Crystal  Symmetry  Functional  Interband part of Im ε(ω) at a photon energy of 0.5 eV
trigonal CdDy4La4Pd6Rh7  P-3m1  ML-r2SCAN  55